CoAlTeO6 (Pmm2) by ML-r2SCAN+U -> electronic permittivity 5.00
BaSr6Sc2Sb2O7 (Fdd2) by ML-DFT-HSE06 -> electronic permittivity 5.32
La2O3 (P-3m1) by ML-DFT-r2SCAN -> electronic permittivity 4.41
Bi2GeO5 (Cmc21) by ML-PBE0 -> electronic permittivity 4.50
BaGa2SiO6 (P1) by ML-HSE06, on the structure from r2SCANh -> electronic permittivity in HSE06 2.92
RbCa23BiZr3O32 (Cm) by ML-DFT-HSE06 -> electronic permittivity 3.33
KAu (Ima2) by ML-DFT-r2SCAN -> electronic permittivity 6.04
ZnCo2F6 (P42/mnm) by ML-r2SCAN+U and HSE06 -> electronic permittivity 2.34